Machine-learning estimates, not calculations

At the ML-r2SCAN+rVV10 level, Rh2P (110) grown on TiW (110) [bcc (110)] shows a work of separation per unit area of 4.56 J/m2.

According to ML-r2SCAN+rVV10, fcc Co (111) grown on trigonal La2O3 (01-11) (remark: this method failed a lab check: work of separation) has a work of separation per unit area of 1.33 J/m2.